| formula | symmetry | method | remark | result |
|---|---|---|---|---|
| Ba8La3Mg3Ag4 | P-3m1 | ML-r²SCAN | - | magnetic moment per atom 0.008 μB per atom |
| YCo3Mn2 | Imma | ML-r²SCAN | - | elastic constant C33 202 GPa |
| Co2Ag3Ge4Pd3 | R-3m | ML-r²SCAN | - | Im ε_inter at ħω = 1.5 eV 25.8 |
| B10H22 | P-1 | ML-r2SCAN + spin-orbit coupling | - | spin-splitting strength α in the conduction band 0.0000 eV Å |
| Ba3LaInS6 | R-3c | ML-r2SCAN+rVV10 | - | predicted band-gap deformation potential dE_g/d ln V -3.00 eV |
| Zr3TaTe8 | I4/mmm | ML-r²SCAN | - | DOS at EF with SOC 0.390 per eV per atom |
| Y17Ir6CrO36 | P1 | ML-r²SCAN | - | largest local moment 2.39 μ_B |
| Y2Ir2ZnMg | Cmme | ML-r²SCAN | - | CIELAB lightness L* 76.8 |
| Pnma YAlO3(100) on I41/amd ZrSiO4(100) | - | ML-r2SCAN+rVV10 with HSE06 band edges | - | CBO (YAlO3 − ZrSiO4) 1.24 eV |
| Mg4RuAg | I4/mcm | ML-r²SCAN | - | elastic constant C33 105 GPa |
| C9H9BrN2O4 | P-1 | ML-r2SCAN+rVV10 shifted to the HSE06 gap | - | zero-frequency electronic birefringence Δn(0) 0.44 |
| Si3Bi2 | R-3m | ML-r²SCAN | - | resistivity scaling figure of merit ρλ for the best axis 13.5 ×10⁻¹⁶ Ω m² |
| RaBi3Te4 | Cmmm | ML-r2SCAN+rVV10 | - | elastic constant C13 32 GPa |
| Ag2ScAlTe4 | I-4 | ML-r2SCAN+rVV10 | - | lower limit of lattice thermal conductivity 0.329 W/m·K |
| NiPd5Zn6 | Immm | ML-r²SCAN | - | solar absorptance of an opaque sample 32.1 % |
| Rb4BeP2 | R-3m | ML-r²SCAN | - | conduction-band polaron binding energy 38 meV |
| glassy Ga13S87 (at.%) | - | ML-r2SCAN+rVV10 | a learned potential made the glass | average atomic coordination 2.4 |
| SrPdNi3 | Cmcm | ML-r²SCAN | - | visible transmittance T_vis at a film thickness of 10 nm 26.3 % |
| Ir(111)/Nb-terminated NbB2(0001) (aluminium diboride structure) | - | ML-r2SCAN+rVV10 | this method failed a lab check | contact angle 1 ° |
| FTe2 | C2/m | ML-r2SCAN+rVV10 | - | elastic constant C11 39 GPa |
| AuZrCo2 | Immm | ML-r²SCAN | - | CIELAB lightness L* 80.8 |
| LuIn7O12 | C2/c | ML-HSE06 | - | predicted band gap with SOC 2.84 eV |
| Sc2CoNiGa10 | P4/mmm | ML-r²SCAN | - | volumetric mass density 6.83 g/cm^3 |
| La3MnMg3Si2 | P-62m | ML-r²SCAN | - | B/G 1.50 |